Estimates from a network trained on simulations.

We ran ML-DFT-r2SCAN on Cr1 Nb2 Ta1 (space group P4/mmm) and found that its cohesion energy calculated with SO coupling is 5.8 eV per atom.
When Hg2 Ir2 O7 (space group Ima2) is calculated with ML-DFT-r2SCAN, the cohesion energy calculated with SO coupling is 3.8 eV per atom.
When Hf2 Zn13 (space group P-1) is calculated with ML-DFT-r2SCAN, the cohesion energy calculated with SO coupling is 2.2 eV per atom.
When ZrPd2Ge (space group P4mm) is calculated with ML-DFT-r2SCAN, the cohesion energy calculated with SO coupling is 5.1 eV per atom.